Machine-learning estimates, not calculations

surrogate HSE06 gives a pair made of Ge incorporated on the Al sublattice and P incorporated on the Al sublattice in AlN (remark: shallow levels aren't counted) a (+/3+) defect level above the top of the valence band of 3.2 eV.
estimated HSE06 predicts that a pair made of Nb incorporated on the Hf sublattice and an interstitial Li atom in monoclinic HfO<sub>2</sub> [P2<sub>1</sub>/c] (remark: shallow levels aren't counted) has a (+/2+) defect level above the top of the valence band of 3.48 eV.
ML-estimated HSE06 predicts that a pair made of Cd incorporated on the Zr sublattice and a Zr vacancy defect in monoclinic ZrO<sub>2</sub> (remark: shallow levels aren't counted) has a (6-/4-) defect level above the top of the valence band of 2.51 eV.
estimated HSE06 gives a pair made of Ba incorporated on the Al sublattice and Sb incorporated on the Al sublattice in alpha-Al<sub>2</sub>O<sub>3</sub> [R-3c] (remark: shallow levels aren't counted) a (+/2+) defect level above the top of the valence band of 0.83 eV.